Q: What does ML-DFT (r2SCAN) give for Sc4ThP5 (space group I4/m)?
A: The phonon-limited resistivity at 300 K is 16.4 μΩ cm.

Q: What does ML-DFT-PBEsol give for YTi4N5 (space group Immm)?
A: The phonon-limited resistivity at 300 K is 33.0 μΩ cm.

Q: What does ML-DFT (r2SCAN) give for YScPtZn (space group F-43m)?
A: The phonon-limited resistivity at 300 K is 31.1 μΩ cm.

Q: What does ML-DFT (r2SCAN) give for Ni3PdPt3Rh (space group Pmn21)?
A: The phonon-limited resistivity at 300 K is 10.4 μΩ cm.